Crystal; Symmetry; Functional; Predicted band gap [eV]
LaHf3N5; P2/m; ML-HSE06; 1.1
ZnSrAsO; P-3m1; ML-HSE06; 0.7